ML-r²SCAN with HSE06's shift predicts that amorphous B50Hf50 oxynitride with 10% N (remark: a learned potential made the glass; this method failed a lab check) has an estimated optical band gap (Tauc) of 4.96 eV.

ML-r²SCAN+rVV10 gives Ta2O5-B2O3 glass (molar ratio 53:47) (remark: a learned potential made the glass) an energy of formation of -2.80 eV/atom.

ML-r²SCAN predicts that La17Ga4Ge9N33 (F-43m) has a formation energy per atom of -1.03 eV/atom.

ML-r²SCAN gives YLaSi2O7 (C2) a conduction-band effective mass of 1.09 m_e.

ML-r²SCAN with HSE06's shift predicts that amorphous Sb55P11As5Te29 (remark: a learned potential made the glass; this method failed a lab check) has an estimated optical band gap (Tauc) of 0.31 eV.

ML-r²SCAN predicts that SnGeSiO6 (P312) has a shear elastic modulus of 147 GPa.

ML-r²SCAN predicts that In2Ti4CN (P-3m1) has a shear elastic modulus of 100 GPa.

ML-r²SCAN predicts that the Ba-Sn-Ga compound Ba2Sn5Ga3 (R-3) has an estimated energy gap of 0.00 eV.